Output of a DFT surrogate for possibly hypothetical materials (not first-principles results).

[ML-r²SCAN] YRh36Sn23 [R3]: spectral reflectance R(λ) at 650 nm = 56.0 %
[ML-r²SCAN] Zr₅Ir₃Ag₇ [#44]: cohesive energy = 5.04 eV per atom